# A fitted model's guesses for known or invented materials

* La3Ti3NiSb2 (space group P-62m, hexagonal): ML-r²SCAN mean atomic volume 24.7 A^3/atom
* Ba10NiBi2Pt7 (space group P21/m, monoclinic): ML-r²SCAN+rVV10 mean atomic volume 32.0 A^3/atom
* Y6BiGe2Te3 (space group C2/m, monoclinic): ML-r²SCAN+rVV10 mean atomic volume 28.3 A^3/atom
* ordered Cd0.5Hg0.5Te (space group I-42d, tetragonal): ML-HSE mean atomic volume 35.7 A^3/atom